{"formula": "cubic As1 Bi3 Cu4", "sg": "P-43m, No. 215", "xc": "ML-r²SCAN+rVV10", "formation enthalpy [eV atom⁻¹]": 0.17}
{"formula": "Mn2BeIn5C4", "sg": "P4/mbm", "case": "(210) surface", "xc": "ML-r2SCAN meta-GGA", "surface formation energy [J m⁻²]": 0.61}
{"formula": "monoclinic Ba2 Na2 S6 Te1", "sg": "C2/m, No. 12", "xc": "ML-r2SCAN meta-GGA", "CBM effective mass [mₑ]": 0.68}
{"formula": "Ti3C2Cl2/single-layer TiS3 contact", "xc": "ML-r²SCAN+rVV10 with HSE06 band edges", "remark": "this method failed a lab check", "n-type SBH [eV]": 0.30}